Machine-learning estimates, not calculations

formula  functional  remark  ideal work of separation [J m⁻²]
tetragonal Sn (100)/β-Li3Sb (110) stack  surrogate r²SCAN+rVV10  this method failed a lab check: work of separation  0.78
D0a Cu3Al (001)/hexagonal PtSn (10-10) stack  surrogate r²SCAN+rVV10  -  1.82
Fm-3m NaBr(100) on P63mc CdS(10-10)  surrogate r²SCAN+rVV10  -  0.3
tetragonal Pd4S (001)/orthorhombic V6Si5 (010) stack  surrogate r²SCAN+rVV10  -  4.59
cubic Laves phase LuIr2 (100)/orthorhombic ScSi (111) stack  surrogate r²SCAN+rVV10  -  3.64
face-centered cubic Rh (111)/monoclinic Nb6C5 (021) stack  surrogate r²SCAN+rVV10  -  3.99
trigonal Ta2C (10-10)/cubic perovskite RbCaF3 (100) stack  surrogate r²SCAN+rVV10  this method failed a lab check: work of separation  1.5
Mo (110)–Sr-terminated SrSnO3 (010) interface  surrogate r²SCAN+rVV10  this method failed a lab check: a work of adhesion's change between two substrates  1.25
I4/m Ba2CaWO6(110) on P4/nmm CaHI(001)  surrogate r²SCAN+rVV10  -  0.33
R-3c AlF3(01-12) on I41/a HfGeO4(001)  surrogate r²SCAN+rVV10  -  1.53
C2/m Pt3Si(10-1) on Fm-3m LaBi(100)  surrogate r²SCAN+rVV10  -  2.1
hexagonal Ti2AlC (0001)/tetragonal Hf2Si (211) stack  surrogate r²SCAN+rVV10  -  4.13